Estimates for ideal, clean interfaces

1. film of cubic Nb3Sn (100) on tetragonal Co2B (211): ML-r2SCAN+rVV10 work of separation per unit area 3.9 J m-2
2. film of tetragonal CoPt (001) on bcc Li (100): ML-r2SCAN+rVV10 work of separation per unit area 3.26 J m-2
3. Pb(001) on Ta2B(101) (CuAl2 structure): ML-r2SCAN+rVV10 (remark: this method has passed no lab check, and failed one on pairs that react) interface separation energy 2.22 J m-2
4. film of cubic YMg (100) on cubic InAs (100): ML-r2SCAN+rVV10 (remark: this method failed a lab check: work of separation) work of separation per unit area 2.96 J m-2
5. CaZrO3 (001) with a K (110) overlayer: ML-r2SCAN+rVV10 (remark: this method failed a lab check: a work of adhesion's change between two substrates) interface separation energy 0.47 J m-2
6. film of trigonal MgAl2C2 (0001) on tetragonal La2Pd2O5 (100): ML-r2SCAN+rVV10 work of separation per unit area 1.27 J m-2
7. film of hexagonal CdS (11-20) on cubic RuGe (100): ML-r2SCAN+rVV10 work of separation per unit area 1.38 J m-2
8. film of body-centered tetragonal In (001) on cubic InP (100): ML-r2SCAN+rVV10 (remark: this method failed a lab check: work of separation) work of separation per unit area 1.21 J m-2